Learned estimates of DFT results for materials that may not exist (not first-principles results):

Crystal, Symmetry, System, Method, Remark, Result
amorphous (SiO2)0.75(B2O3)0.144(Al2O3)0.106, -, -, ML-r²SCAN+rVV10, a learned potential made the glass, Young's modulus 59 GPa
V6Mo2Mn, C2/m, -, ML-DFT-r2SCAN, -, plasma frequency 4.36 eV
Y5C2As4, C2/m, "migration of the C vacancy, path: the easiest", ML-r²SCAN on a learned potential's paths, -, migration barrier 2.11 eV
amorphous La37Si31Fe16Sc16 oxide, -, -, ML-DFT-r2SCAN, a learned potential made the glass, static dielectric constant 15.6
La2Y6Te9S3, P1, "S migration by the vacancy mechanism, charge: -2, path: the easiest", ML-HSE06 on a learned potential's paths, -, migration barrier 1.85 eV
Co(10-10) contact to monolayer ZrS2, -, -, ML-r²SCAN+rVV10, -, unrelaxed work of separation 1.79 J/m²
cesium tetramolybdate (Cs2Mo4O13), P6_3, -, ML-DFT-HSE06, -, electronic permittivity 3.50
SnAs2Se3S3, R3, -, ML-DFT-r2SCAN, -, electronic permittivity by r2SCAN 7.87